Ir(111)–Ta3N5(110) interface | ML-r²SCAN+rVV10 (remark: this method failed a lab check) | work of separation 2.05 J m-2
amorphous Sn53Zn43Zr4 oxide | ML-r²SCAN+rVV10 (remark: a learned potential made the glass) | elastic modulus (E) 118 GPa
Rb3Ag2F6 (I4/mmm) | ML-r2SCAN meta-GGA | bulk modulus B_0 42.5 GPa
La2TaSi2Bi2Rh3 (P1) | ML-r2SCAN meta-GGA | enthalpy of formation -0.81 eV/atom
Ga-Y-Ta-O glass (cation ratio Ga:Y:Ta = 35:34:31) | ML-r2SCAN meta-GGA (remark: a learned potential made the glass) | energy of formation -3.01 eV/atom
Cr3RuO6 (C2, monoclinic) | ML-DFT (PBEsol) | G 111 GPa
1L WSSe (Se side down)/Os(0001) | ML-r²SCAN+rVV10 | unrelaxed work of separation W_sep 1.15 J m-2
La2Ni2Bi4O13 (P2_1/c, monoclinic) | ML-r2SCAN meta-GGA (remark: without LO-TO splitting) | maximum zone-center phonon frequency (no LO-TO splitting) 584 1/cm
amorphous W83Zr17 | ML-r2SCAN meta-GGA (remark: a learned potential made the glass) | formation energy E_f 0.37 eV/atom
K0.5Ag0.5Ta0.5Nb0.5O3–Bi0.5La0.5ScO3 heterointerface, strained to SrTiO3 (001) | an ML model of a dielectric-dependent hybrid with spin–orbit coupling (remark: this method failed a lab check) | CBO (La0.5Bi0.5ScO3 − K0.5Ag0.5Ta0.5Nb0.5O3) 1.35 eV
LaAl4Si3 (R-3, rhombohedral) | ML-r2SCAN meta-GGA | bulk modulus B_0 78 GPa
SrO (P63/mmc), O vacancy | ML-HSE06 hybrid DFT (remark: further charges may be stable) | (+/0) donor level above the valence band 3.57 eV